Learned estimates of DFT results for possibly hypothetical materials (not simulated directly).

formula; method; remark; Vth shift [V]
amorphous SiO2/HfO2 stack with an oxide layer whose cations are 75% barium and 25% tin; ML-r²SCAN; "a learned potential made the glass; this method failed a lab check; the HfO2 is largely crystalline"; -1.099
amorphous SiO2/HfO2 stack with an oxide layer whose cations are 75% polonium and 25% barium; ML-r²SCAN; "a learned potential made the glass; this method failed a lab check; the HfO2 is largely crystalline"; -1.049
amorphous SiO2/HfO2 stack with an oxide layer whose cations are 50% titanium and 50% uranium; ML-r²SCAN; "a learned potential made the glass; this method failed a lab check; the HfO2 is largely crystalline"; -0.208
amorphous SiO2/HfO2 stack with an oxide layer whose cations are 75% tin and 25% boron; ML-r²SCAN; "a learned potential made the glass; this method failed a lab check; the HfO2 is largely crystalline"; -0.041
amorphous SiO2/HfO2 with an oxide layer of 50% Li and 50% Sc, at 3.6×10¹⁴ cations/cm²; ML-r²SCAN; "a learned potential made the glass; this method failed a lab check; the HfO2 is largely crystalline"; -0.590
amorphous SiO2/HfO2 stack with an oxide layer whose cations are 75% niobium and 25% lead; ML-r²SCAN; "a learned potential made the glass; this method failed a lab check; the HfO2 is largely crystalline"; -0.364
amorphous SiO2/HfO2 with an oxide layer of 50% Bi and 50% Rb; ML-r²SCAN; "a learned potential made the glass; this method failed a lab check; the HfO2 is largely crystalline"; -1.466
a-SiO2/a-HfO2 interface with Ca–La oxide interlayer (cation ratio 50:50, total cation dose 10.9×10¹⁴ cm⁻²); ML-r²SCAN; "a learned potential made the glass; this method failed a lab check; the HfO2 is largely crystalline"; -0.789
amorphous SiO2/HfO2 stack with an oxide layer whose cations are 50% tungsten and 50% molybdenum; ML-r²SCAN; "a learned potential made the glass; this method failed a lab check; the HfO2 is largely crystalline"; -0.217
amorphous SiO2/HfO2 stack with an oxide layer whose cations are 75% tantalum and 25% tungsten; ML-r²SCAN; "a learned potential made the glass; this method failed a lab check; the HfO2 is largely crystalline"; -0.226
amorphous SiO2/HfO2 stack with an oxide layer whose cations are 50% calcium and 50% sodium; ML-r²SCAN; "a learned potential made the glass; this method failed a lab check; the HfO2 is largely crystalline"; -1.264
amorphous SiO2/HfO2 stack with an oxide layer whose cations are 50% europium and 50% titanium; ML-r²SCAN; "a learned potential made the glass; this method failed a lab check; the HfO2 is largely crystalline"; -0.224